Estimates, from a fitted model

Columns: ML-estimated lattice thermal conductivity κ_L [W/(m K)]; ML-estimated formation enthalpy [eV/at.]
Co$_6$Pr$_3$Se$_{14}$: 2.42 -0.9
SnMgSb$_2$: 4.89 -0.21
V3ErSe6 (space group P6322): 2.29 -1.2
CuIn$_{0.27}$Al$_{0.73}$Te$_2$: 4.00 -0.42
Ba$_{0.8}$Sn$_{0.2}$O: 1.30 -2.6
B$_8$H$_3$S$_3$: 11.5 -0.24
NiPd3: 6.7 -0.04
Nb$_3$Sb$_{1.8}$As$_{0.2}$Te$_5$: 3.26 -0.51